{"formula": "CaTi₂O₄(021) [Cmcm]/MoS₂(0001) [R3m] stack", "xc": "ML-r²SCAN+rVV10 with HSE06 band edges", "remark": "this method failed a lab check", "electron barrier height [eV]": 0.5}